These calculated values have been blurred a little, so none is exact

| Formula | Case | Theory | Remark | Binding energy of the complex formed via v_As(-1) + H_i(-1) → v_As–H_i(-2) [eV] |
|---|---|---|---|---|
| zinc-blende GaAs | vacancy of As next to interstitial H | approximate HSE06 | v_As–H_i(-2) can rearrange into a lower defect; v_As–H_i can rearrange into a lower defect; v_As can rearrange into a lower defect | 1 |